MgCl2 (0001)/Ba3MgNb2O9 (0001) interface / ML-r2SCAN+rVV10 (remark: this method failed a lab check) / work of separation: 0.29 J/m²
monolayer phosphorene on Ru(0001) / ML-r2SCAN+rVV10 / unrelaxed work of separation: 3.80 J/m²
crystalline Zr3NbN4 on amorphous ZrO2 / ML-r2SCAN (remark: a learned potential made the glass) / unrelaxed work of separation: 2.55 J/m²
Ga5As3S3 (space group Cm) / ML-HSEsol / electronic permittivity: 7.74
Sn4Ni3Cu (space group P4/mmm) / ML-r2SCAN / bulk modulus: 113 GPa
Bi2Ir2O7 (100) contact to cubic CdS (110) / ML-r2SCAN+rVV10 with HSE06 band edges (remark: this method failed a lab check) / electron barrier: 0.39 eV
ZnAg2SiSe2S2 (space group C2/c), temperature: 300 / ML-r2SCAN / mean lattice thermal conductivity with one isotope of each element at 300 K by the Boltzmann equation in r2SCAN: 0.52 W/(m K)
Mn4Ga4Ir3Au9 (space group I4/mmm) / ML-r2SCAN / energy of formation: -0.26 eV/atom
ZrV3N4 (space group R-3m), neutral N vacancy, N-rich / ML-r2SCAN / defect formation energy: 2.11 eV
CoMn3Si (space group P213) / ML-r2SCAN / plasma frequency: 1.72 eV
AcC2IO6 (space group C2/c) / ML-r2SCAN (remark: without LO-TO splitting) / top optical phonon: 1562 cm-1
C16H24Cl2Zr2O4 (space group P-1) / ML-r2SCAN+rVV10 / energy of formation: -0.46 eV/atom
melt-quenched amorphous (SnO2)0.734(Ga2O3)0.13(WO3)0.079(ZrO2)0.056 / ML-r2SCAN+rVV10 (remark: a learned potential made the glass) / Young's modulus: 123 GPa
Y2CoO4 (space group P42/ncm) / ML-r2SCAN / bulk modulus: 148 GPa
SnHfSi2O7 (space group C2) / ML-r2SCAN (remark: without LO-TO splitting) / top optical phonon: 1033 cm-1
SnSrB2S6 (space group R-3) / ML-r2SCAN / bulk modulus: 51.2 GPa
In2NaGe (space group Pmm2), (102) slab / ML-r2SCAN+rVV10 / surface energy: 0.55 J/m2
MnYBaSi2 (space group C2/c), Si–Y exchange defect, charge: 0 / ML-r2SCAN / energy to exchange two nearby atoms: 3.82 eV
ordered Ga0.875Al0.125N (space group F-43m), nitrogen interstitial (N_i) / ML-r2SCAN with HSE06 band edges (remark: further charges may be stable) / transition level above valence band (0/-1): 2.68 eV
CaSnO3/CaGe0.25Sn0.75O3 on NdGaO3(001) / an ML model of a dielectric-dependent hybrid + spin-orbit coupling (remark: this method failed a lab check) / electron barrier from the first layer into the second: -0.19 eV
ScCu2YTe4 (space group P2/m) / ML-r2SCAN / electronic permittivity: 11.7
CrMgSb2P2O14 (space group Fmmm) / ML-r2SCAN / bulk modulus: 112 GPa
TiN(001) on LiAlO2(100) (γ-LiAlO2 structure) / ML-r2SCAN+rVV10 with HSE06 band edges / electron barrier: 1.45 eV
Ta7B4Mo9Ru (space group P1), (011) slab / ML-r2SCAN / surface energy: 3.30 J/m2